Surrogate-model predictions (not first-principles results).

We ran ML-r²SCAN on HfTiO$_4$(310) (No. 109) (from the bulk band edges) and found that its ionization potential is 7.45 eV.

When amorphous Ti0.9Si0.1O1.22N0.52 on 4H-SiC is calculated with ML-r2SCAN with hybrid band edges (remark: a learned potential made the glass; this method failed a lab check), the conduction band discontinuity (Ti$_{0.9}$Si$_{0.1}$O$_{1.22}$N$_{0.52}$ minus 4H-SiC) is -0.71 eV.

When largely disordered MgZn/amorphous ZrO$_2$, with 7 interfacial O atoms per nm² is calculated with ML-r²SCAN (remark: a learned potential made the glass), the unrelaxed work of adhesion is 3.99 J/m².

When VH2 on CdSe(10-10) is calculated with ML-r2SCAN with HSE06 band edges (remark: this method failed a lab check), the n-SBH is -0.16 eV.

When Cr$_8$Ag$_8$C$_3$N$_3$ (No. 38) is calculated with ML-r²SCAN, the K$_0$ is 133 GPa.

When Tl4Cd3F10 (I4/mmm) is calculated with ML-r²SCAN, the effective mass of holes is 2.55 m0.

We ran ML-r²SCAN on GdNi$_{12}$B$_6$ (No. 166) and found that its shear modulus μ is 105 GPa.

We ran ML-r²SCAN on PdGeRuO$_6$ (No. 102) and found that its ΔE$_f$ is -1.14 eV atom⁻¹.

When ZnFe$_2$Se$_3$S (No. 14) is calculated with ML-r²SCAN, the K$_0$ is 34.4 GPa.

When DyPdB(001) (No. 129) is calculated with ML-r2SCAN+rVV10, the electron work function is 3.38 eV.

When K$_8$Li$_2$Bi$_4$S$_{13}$ (No. 1) is calculated with ML-HSE06, the predicted electronic band gap is 2.23 eV.

We ran an ML model of a learned potential on amorphous Si83Mo17 oxynitride with 26% N and found that its mass density (ρ) is 2.88 g/cc.

We ran ML-r²SCAN on LaYPt2 (Amm2) and found that its ħω_p is 4.63 eV.

We ran an ML model of a learned potential on amorphous As$_{72}$Te$_7$Se$_{21}$ (at.%) and found that its mass density (ρ) is 4.58 g/cc.

We ran ML-r²SCAN on largely disordered Pb$_3$Ba/amorphous ZrO$_2$ (remark: a learned potential made the glass; this method failed a lab check) and found that its Φ$_m$,eff is 3.62 eV.

When ScNb6AuO11 (P-1) is calculated with ML-GW (G0W0@r2SCAN), the predicted electronic band gap is 0.81 eV.

When Ti$_5$Ge$_3$ deposited on F-terminated diamond (001) is calculated with ML-r²SCAN, the interfacial energy γ is -2.18 J/m².

When the interface of In$_x$Ga$_{1-x}$As (x = 0.375) with In$_{0.25}$Al$_{0.4375}$Ga$_{0.3125}$As, pseudomorphic on InP(001) is calculated with ML-HSE06 + SOC (remark: this method failed a lab check), the VBO (In$_{0.375}$Ga$_{0.625}$As − In$_{0.25}$Al$_{0.4375}$Ga$_{0.3125}$As) is 0.20 eV.

When Bi$_2$Se$_2$S (No. 160) is calculated with ML-r2SCANh, the electronic part of the relative permittivity (ε$_{el}$) is 13.3.

We ran ML-HSE06 on Ge on S's site in BaS2 (C2/c) (remark: further charges may be stable) and found that its E(0/1+) - E$_{VBM}$ is 0.96 eV.

We ran ML-r²SCAN on Ni and Rh on each other's sites in Cr$_2$NiRh$_2$ (No. 12) (charge: 0) and found that its formation energy of a pair of neighbouring anti-site defects is -0.15 eV.

We ran an ML model of a dielectric-dependent hybrid + SOC on La0.5Y0.5LuO3/La0.5Bi0.5In0.5Lu0.5O3 on AgNbO3(001) (remark: this method failed a lab check) and found that its CBO (La$_{0.5}$Bi$_{0.5}$In$_{0.5}$Lu$_{0.5}$O$_3$ − La$_{0.5}$Y$_{0.5}$LuO$_3$) is -2.07 eV.

We ran ML-r2SCAN+rVV10 on Bi$_2$Ge$_3$Te$_6$(0001) (No. 166) and found that its ionization potential is 5.04 eV.

We ran ML-r²SCAN on Bi$_2$HfSe$_5$(210) (No. 62) and found that its ionization potential is 5.47 eV.